InCd2AgSe4 (I-42m), substitutional dysprosium impurity at the cadmium site by ML-DD-RSH-CAM (remark: further charges may be stable; 4f levels left out) → transition level ε(+/0) measured from the VBM 1.63 eV